These calculated values have been blurred a little, so none is exact

At the approximate HSE06 level, the 1NN complex of Te substituting for Si with B substituting for Si in c-Si shows a binding energy of the 0 complex of 0.46 eV. At the approximate HSE06 level, a Ta_Hf substitution beside aluminum substituting for zirconium in HfZrO4 [Pc] (an ordered alloy) shows a binding energy for Al_Zr(0) + Ta_Hf(+1) → Al_Zr–Ta_Hf(+1) of 0.25 eV. According to approximate HSE06, C substituting for S and interstitial H side by side in tungstenite (WS2) [P63/mmc] has a binding energy (attraction positive) for C_S(-1) + H_i(0) → C_S–H_i(-1) of 3.62 eV. At the approximate HSE06 level, a Be_Ga substitution paired with an oxygen atom occupying an arsenic site in zinc-blende GaAs shows a binding energy of the complex formed via Be_Ga(-1) + O_As(+1) → Be_Ga–O_As(0) of 0.59 eV. According to approximate HSE06, an oxygen atom occupying a phosphorus site beside a cadmium atom occupying a gallium site in zinc-blende GaP [F-43m] has an energy lowering upon pairing, Cd_Ga(-1) + O_P(-1) → Cd_Ga–O_P(-2) of 0.35 eV. According to approximate HSE06, the Al_Mg-Ti_Mg pair in MgO [Fm-3m] has a complex binding energy, Al_Mg(+1) + Ti_Mg(0) → Al_Mg–Ti_Mg(+1) of -0.19 eV. According to approximate HSE06, a nearest-neighbor pair of a Ta_Hf substitution and a C_O substitution in polar orthorhombic HfO2 (remark: the host may rearrange around C_O–Ta_Hf(+5); the host may rearrange around C_O(+4)) has an energy released by the reaction C_O(+4) + Ta_Hf(+1) → C_O–Ta_Hf(+5) of 0.72 eV. According to approximate HSE06, the V_Ge-F_i pair in zinc-blende SiGe [F-43m] (an ordered alloy) (remark: v_Ge–F_i(0) can rearrange into a lower defect; v_Ge–F_i can rearrange into a lower defect; v_Ge(0) can rearrange into a lower defect; F_i can rearrange into a lower defect) has a binding energy (positive if they attract) (between neutral defects) of 2.96 eV. At the approximate HSE06 level, Be on Ga's site next to a vacancy of In in CuAu-type InGaAs2 (an ordered alloy) (remark: Be_Ga–v_In(0) can rearrange into a lower defect; the host may rearrange around Be_Ga–v_In(0); Be_Ga–v_In can rearrange into a lower defect; v_In can rearrange into a lower defect) shows a neutral binding energy of 0.56 eV. According to approximate HSE06, Na on Zn's site next to interstitial H in wurtzite ZnO [P63mc] (remark: a level of Na_Zn may be missing) has a complex binding energy with E_F at the valence band's top of 0.72 eV. At the approximate HSE06 level, Al substituting for Si paired with a Ga atom occupying a Si site in alpha-quartz SiO2 shows a binding energy with pair and constituents neutral of 0.55 eV. At the approximate HSE06 level, the nearest-neighbour pair of Cl substituting for C and P substituting for C in 4H-SiC (remark: Cl_C–P_C(+4) may not be converged) shows a binding energy (attraction positive) for Cl_C(+3) + P_C(+1) → Cl_C–P_C(+4) of -0.99 eV. At the approximate HSE06 level, the N_O-Si_Ge complex in rutile GeO2 shows a charge-conserving binding energy for N_O(-1) + Si_Ge(0) → N_O–Si_Ge(-1) of -0.17 eV. At the approximate HSE06 level, an Al atom occupying a Ge site paired with a Bi_Ge substitution in germanium shows a complex binding energy for total charge 0 of 0.26 eV. According to approximate HSE06, the V_Al defect adjacent to N substituting for O in rhombohedral LaAlO3 [R-3c] (remark: the host may rearrange around N_O–v_Al(+4); the host may rearrange around v_Al(+1)) has a fixed-charge binding energy for N_O(+3) + v_Al(+1) → N_O–v_Al(+4) of 7.07 eV. At the approximate HSE06 level, the 1NN complex of the Cl-on-O substitution with N on the O sublattice in monoclinic ZrO2 [P21/c] (remark: Cl_O–N_O(+5) may not be converged) shows a binding energy (positive if they attract) (Cl_O(+1) + N_O(+4) → Cl_O–N_O(+5)) of -0.2 eV. According to approximate HSE06, Li on Ga's site next to P on N's site in wurtzite GaN (remark: Li_Ga–P_N can rearrange into a lower defect) has a binding energy (attraction positive) for Li_Ga(-1) + P_N(0) → Li_Ga–P_N(-1) of 0.94 eV. According to approximate HSE06, a nearest-neighbor pair of a vacancy on the O site and Al replacing a La atom in hexagonal La2O3 has a binding energy of the complex formed via Al_La(0) + v_O(0) → Al_La–v_O(0) of 0.5 eV. At the approximate HSE06 level, C on O's site next to Hf on In's site in bixbyite In2O3 (remark: C_O–Hf_In(+7) may not be converged; C_O(+6) may not be converged) shows an energy gain upon C_O(+6) + Hf_In(+1) → C_O–Hf_In(+7) of -2.2 eV. According to approximate HSE06, the Sn_In-Sn_In pair in zinc-blende InP [F-43m] has a binding energy, neutral complex from neutral partners of -0.3 eV. According to approximate HSE06, a nearest-neighbor pair of interstitial H and F replacing an O atom in rutile SnO2 has a pair binding energy for a Fermi level at mid-gap of -0.68 eV. At the approximate HSE06 level, Al at a Zn site next to a vacant Zn site in zinc-blende ZnS [F-43m] shows a pair binding energy for a Fermi level at the conduction band's bottom of 0.38 eV. According to approximate HSE06, Al on Ti's site next to F on O's site in anatase (TiO2) has a Fermi-level-dependent binding energy at the conduction band's bottom of 0.41 eV. According to approximate HSE06, Al on Sc's site next to Mg on Sc's site in cubic Sc2O3 [Ia-3] has a defect-pair binding energy for Al_Sc(0) + Mg_Sc(0) → Al_Sc–Mg_Sc(0) of -0.01 eV. At the approximate HSE06 level, the first-neighbour pair formed by B occupying one C site and a single C interstitial in diamond shows a binding energy associated with B_C(-1) + C_i(0) → B_C–C_i(-1) of 0.49 eV. According to approximate HSE06, one F atom in place of a host O atom next to Al substituting for Si in HfSiO4 [I41/amd] has a binding energy (positive if they attract) (Al_Si(-1) + F_O(+1) → Al_Si–F_O(0)) of 1.16 eV. According to approximate HSE06, a Ge_Al substitution beside Ga in place of one Al atom in α-Al2O3 [R-3c] (remark: some electrons of Ga_Al–Ge_Al(-3) may be the host's own; some electrons of Ga_Al(-2) may be the host's own; some electrons of Ge_Al(-3) may be the host's own) has a binding energy when E_F lies at the conduction band's bottom of -1.09 eV. At the approximate HSE06 level, Nb on Ti's site next to a vacancy of Ti in tetragonal SrTiO3 [I4/mcm] (remark: sensitive to the host's soft mode; the perfect host can distort, which the reference lacks; the host may rearrange around Nb_Ti–v_Ti(+1); Nb_Ti–v_Ti can rearrange into a lower defect; the host may rearrange around v_Ti(0); v_Ti can rearrange into a lower defect) shows a binding energy (attraction positive) for Nb_Ti(+1) + v_Ti(0) → Nb_Ti–v_Ti(+1) of -0.09 eV. According to approximate HSE06, N on O's site next to P on Si's site in zircon-type ZrSiO4 has a binding energy, neutral complex from neutral partners of 4.21 eV. At the approximate HSE06 level, a complex of a Ga_Zn substitution and silicon in place of one gallium atom in InGaZnO4 [P2/m] (an ordered alloy) shows a binding energy with the Fermi level at mid-gap of -0.21 eV. At the approximate HSE06 level, a vacancy on the B site beside S in place of one N atom in cubic BN (remark: S_N–v_B(0) has rearranged away from the named sites) shows an energy gain upon S_N(+1) + v_B(-1) → S_N–v_B(0) of 3.97 eV. At the approximate HSE06 level, the Zn_Ga-Zr_Ga complex in β-Ga2O3 [C2/m] shows a binding energy with the Fermi level at the conduction band's bottom of 0.45 eV.